crystal  symmetry  method  bulk over shear modulus
Hf3Sn2GeRu9  P1  ML-DFT-r2SCAN  2.3
Au4Ni3Ag  R-3m, No. 166  ML-DFT-r2SCAN  4.2
Sr2As2S13O2  R3m, No. 160  ML-r2SCAN+rVV10  2.4
Sn4As2Se  Cmcm  ML-r2SCAN+rVV10  2.0
Ho2Cu3Si4  Cmce, No. 64  ML-DFT-r2SCAN  1.6
Ni4CMn5  P4/mmm, No. 123  ML-DFT-r2SCAN  1.8
Sr5Zn2  C2/c, No. 15  ML-DFT-r2SCAN  2.5
Mg2Ge2In3  C2/m, No. 12  ML-DFT-r2SCAN  3.4
Ba9SrCa2Ir3O18  P1, No. 1  ML-DFT-r2SCAN  2.3
Sc2MnFeSi2S  Cm, No. 8  ML-DFT-r2SCAN  1.4
Hf5VSb2  I4/mcm, No. 140  ML-DFT-r2SCAN  2.1
MgRhGeB  P4/nmm, No. 129  ML-DFT-r2SCAN  2.2
Ir2Pt3Zn  P63/mmc, No. 194  ML-DFT-r2SCAN  2.9
Sr2WO4S  P2/c, No. 13  ML-DFT-r2SCAN  2.4
K3NaZn12O14  Fmmm, No. 69  ML-r2SCAN+rVV10  2.8
Sn2N2S  P63/mmc, No. 194  ML-DFT-r2SCAN  1.9
Si3GeC2N8  Aea2  ML-r2SCAN+rVV10  2.1
Y8As3NSe4  R-3m, No. 166  ML-r2SCAN+rVV10  1.5
La4Y2B15  Pmmm, No. 47  ML-DFT-r2SCAN  1.21
MgHf2VCo8  R3m, No. 160  ML-DFT-r2SCAN  2.8
ScCu2Ga3  P6/mmm, No. 191  ML-DFT-r2SCAN  2.0
MgHfSb2O8  Immm, No. 71  ML-DFT-r2SCAN  1.8
CuMgIr4Se8  F-43m, No. 216  ML-DFT-r2SCAN  3.2
Ba2MgRh4P3  P-6m2, No. 187  ML-DFT-r2SCAN  2.6
CrFeCo2N4  P-4m2, No. 115  ML-DFT-r2SCAN  2.9
SrCo4Zr8  I4/mmm, No. 139  ML-DFT-r2SCAN  2.7
ZnCo3B2  P6422, No. 181  ML-DFT-r2SCAN  2.2
La12H9GdMg2O8  Cc, No. 9  ML-r2SCAN+rVV10  1.9
YTi2Ni3O9  P-1, No. 2  ML-r2SCAN+U  2.2
Ni5Cu3  Cmmm, No. 65  ML-DFT-r2SCAN  2.5
Zr2Ta2C3  C2/m, No. 12  ML-DFT-r2SCAN  1.5
Sr4Ca5MgCu3  Fmmm  ML-DFT-r2SCAN  2.2